Machine-learning estimates, not calculations

Formula; Symmetry; System; Method; Result
CdTe; F-43m; W migration by the vacancy mechanism, zinc-blende, on Cd's site, paired with a vacancy of Cd, charge -2; estimated hybrid DFT (HSE06); migration barrier 1.62 eV
wurtzite GaN; P63mc; P on N's site next to Te on N's site; estimated hybrid DFT (HSE06); binding energy (positive if they attract) (P_N(+1) + Te_N(+2) → P_N–Te_N(+3)) 0.67 eV
m-HfO2; -; V_Hf-K_Hf associate; ML-hybrid DFT (HSE06); binding energy (positive if they attract) (K_Hf(-3) + v_Hf(-4) → K_Hf–v_Hf(-7)) -1.08 eV
diamond cubic Si; -; substitutional vanadium dopant next to a substitutional N dopant; ML-hybrid DFT (HSE06); binding energy (positive if they attract) (N_Si(0) + vanadium_Si(0) → N_Si–vanadium_Si(0)) 1.76 eV
ordered zinc-blende Si0.5Ge0.5; #216; Au diffusing interstitially, neutral charge state; estimated DFT (r2SCAN); migration barrier 0.49 eV
W; Im-3m; Se migration by the vacancy mechanism, bcc, on W's site, paired with a vacancy of W; ML-predicted DFT (r2SCAN); migration barrier 2.11 eV
wurtzite ZnO; P63mc; Ca on Zn's site next to interstitial Be; ML-hybrid DFT (HSE06); binding energy (positive if they attract) (Fermi level at mid-gap) 0.21 eV
baddeleyite (ZrO2); -; Sn_Zr-Ca_Zr associate; surrogate hybrid DFT (HSE06); binding energy (positive if they attract) (Fermi level at the host's own trapped hole's level) 0.25 eV